ML-r2SCAN+rVV10 with HSE06 band edges gives a MgO(100)/SrAs2O6(10-12) [P-31m] heterostructure an E_v(MgO) - E_v(SrAs2O6) of 1.41 eV.